Estimates for ideal, clean interfaces

compound  method  remark  separation work [J/m^2]
hexagonal Ti(0001) on top of rhombohedral NaTmS2(0001)  ML-predicted r2SCAN+rVV10  this method failed a lab check: work of separation  1.4
cubic HoHg(110) on top of cubic LaN(100)  ML-predicted r2SCAN+rVV10  this method failed a lab check: work of separation  1.5